Calculated results with some random noise added

| formula | system | theory | remark | neutral-state association energy [eV] |
|---|---|---|---|---|
| monoclinic HfO2 | Ba on Hf's site next to Sr on Hf's site | approximate HSE06 | the host may rearrange around Ba_Hf–Sr_Hf(0); the host may rearrange around Ba_Hf(0); the host may rearrange around Sr_Hf(0) | 1.69 |